HfSiO4 covered by AgLa | ML-DFT (r2SCAN) (remark: a learned potential made the glass; this method failed a lab check) | effective work function 3.7 eV
AuTi on amorphous Al2O3 | ML-DFT (r2SCAN) (remark: a learned potential made the glass; this method failed a lab check) | effective work function 4.0 eV
HfO2 covered by HfTl | ML-DFT (r2SCAN) (remark: a learned potential made the glass; this method failed a lab check) | effective work function 3.6 eV
HfO2 covered by TaZn | ML-DFT (r2SCAN) (remark: a learned potential made the glass; this method failed a lab check) | effective work function 3.8 eV